ML-r²SCAN+rVV10 predicts that Y3Al2InNi3Sn2 in Pm has a modulus of rigidity (G) of 54 GPa.

ML-r2SCAN gives TiV2C in Cmcm a modulus of rigidity (G) of 123 GPa.

ML-r2SCAN gives Ba2Cu3Zn5 in Ibam a modulus of rigidity (G) of 13 GPa.

ML-r2SCAN predicts that Pr₃ErTi₄O₁₄ in Fd-3m has a modulus of rigidity (G) of 106 GPa.

ML-r2SCAN predicts that Y₃Hf₅Cu₃Sn₃Ir₄ in P6₃/mmc has a modulus of rigidity (G) of 63 GPa.

ML-r2SCAN gives LiCoO2 in R3 a modulus of rigidity (G) of 55 GPa.

ML-r2SCAN predicts that Ti₄Nb₆InC₃ in P1 has a modulus of rigidity (G) of 73 GPa.

ML-r2SCAN predicts that SnVSe₂ in P6₃/mmc has a modulus of rigidity (G) of 25 GPa.

ML-r2SCAN gives Sc₂Pt₃Al in R-3m a modulus of rigidity (G) of 77 GPa.

ML-r2SCAN predicts that Lu₅Pd₂Au in P4/ncc has a modulus of rigidity (G) of 22 GPa.

ML-r2SCAN predicts that Sc4ZnN2Bi in P-6m2 has a modulus of rigidity (G) of 58 GPa.

ML-r²SCAN+rVV10 gives Cs₅BaGe₂P₅ in P2₁ a modulus of rigidity (G) of 9 GPa.

ML-PBEsol gives Nb₅Al₃V₆Ge₃ in Cmm2 a modulus of rigidity (G) of 75 GPa.

ML-r2SCAN gives ZrSi₂P₄ in R3m a modulus of rigidity (G) of 27 GPa.

ML-r2SCAN predicts that MgCu₂Si in P6₃/mmc has a modulus of rigidity (G) of 57 GPa.

ML-r²SCAN+U predicts that LiMgVO₄ in R-3 has a modulus of rigidity (G) of 32 GPa.

ML-r2SCAN gives YAuZnIn in F-43m a modulus of rigidity (G) of 26 GPa.

ML-r2SCAN predicts that In₁₀Ga₂Sn₅As₃Rh₄ in P-4m2 has a modulus of rigidity (G) of 30 GPa.

ML-r2SCAN predicts that PuScB₄ in P6/mmm has a modulus of rigidity (G) of 172 GPa.

ML-r²SCAN+rVV10 gives Ag₂ZnBe₃Ga₂Te₈ in P1 a modulus of rigidity (G) of 26 GPa.

ML-r2SCAN gives Ti2AgGa4Al in Cm a modulus of rigidity (G) of 62 GPa.

ML-r²SCAN+rVV10 gives C11H13ClN2O2 in P21 a modulus of rigidity (G) of 5 GPa.

ML-r2SCAN predicts that Ti12Si in Im-3 has a modulus of rigidity (G) of 50 GPa.

ML-r2SCAN predicts that V₁₂CrGa₃ in Pmmm has a modulus of rigidity (G) of 73 GPa.